{"compound": "ScSbO₃", "space_group": "P4̄m2", "method": "ML-r²SCAN", "r2SCAN electronic dielectric constant": 4.63}